Estimated by a model fitted to DFT

The V_Hf defect adjacent to the Lu-on-Hf substitution in monoclinic HfO2 was studied in ML-HSE06, where its binding energy (positive if they attract) (between neutral defects) equals 0.87 eV.
The C_i-Fe_i pair in c-Si was studied in ML-HSE06, where its fixed-charge binding energy (q = -1) equals 1.47 eV.
Within surrogate HSE06, one H atom in an interstitial position next to an interstitial Na atom in zinc-blende SiGe (an ordered alloy) (remark: shallow levels aren't counted) is found to have a (+2/0) level measured from the valence band maximum of 0.03 eV.
Within ML-HSE06, an empty O lattice site in the first coordination shell of a vacancy left by a missing O atom in monoclinic ZrO2 is found to have an energy released by the reaction v_O(0) + v_O(+1) → v_O–v_O(+1) of 0.2 eV.
S migration by the interstitial mechanism in LaAlO3 (space group R-3c) (rhombohedral, charge +2) was studied in ML-estimated HSE06, where its migration barrier equals 1.75 eV.
Within ML-HSE06, Sn on Al's site next to a vacancy of N in w-AlN is found to have a binding energy (positive if they attract) (between neutral defects) of 3.15 eV.
Within surrogate HSE06, the Lu_Ti-Nb_Ti pair in rutile TiO2 (remark: shallow levels aren't counted) is found to have a thermodynamic charge transition level (+2/+1) from the valence band of 0.29 eV.
Within surrogate HSE06, the P_Be-Y_Be pair in wurtzite BeO (space group P63mc) is found to have an energy released by the reaction P_Be(+1) + Y_Be(+1) → P_Be–Y_Be(+2) of -0.39 eV.
Within surrogate HSE06, the V_S defect as a nearest neighbour of N substituting for S in bulk 2H-MoS2 is found to have a fixed-charge binding energy (q = +1) of 0.76 eV.
Within estimated HSE06, the Ga monovacancy and one Ag atom in place of a host Ga atom side by side in zinc-blende GaAs is found to have a Fermi-level-dependent binding energy at the conduction band's bottom of -1.2 eV.
Within surrogate HSE06, substitutional hafnium on the yttrium sublattice paired with a nitrogen interstitial in cubic Y2O3 (remark: shallow levels aren't counted) is found to have a ε(+3/+2) above the valence band maximum of 1.43 eV.
Zr on the Si sublattice and Cd occupying one Si site on neighbouring sites in beta-Si3N4 was studied in ML-HSE06 (remark: shallow levels aren't counted), where its -1/-2 level below the conduction band minimum equals 4.07 eV.
Ag substituting for Ge as a nearest neighbour of the Al-on-Ge substitution in α-quartz GeO2 (space group P3121) was studied in estimated HSE06, where its reaction energy gain for Ag_Ge(-3) + Al_Ge(-1) → Ag_Ge–Al_Ge(-4) equals -1.85 eV.
A Pt atom occupying a Ge site next to interstitial F in germanium was studied in ML-estimated HSE06, where its binding energy for E_F pinned at the valence band's top equals 0.46 eV.
Re_int, q = +1 in cubic BN was studied in estimated r2SCAN, where its diffusion barrier equals 2.28 eV.
Within ML-predicted HSE06, N on interstitial sites [0] in ZnO (space group P63mc) (wurtzite) is found to have a diffusion barrier of 1.8 eV.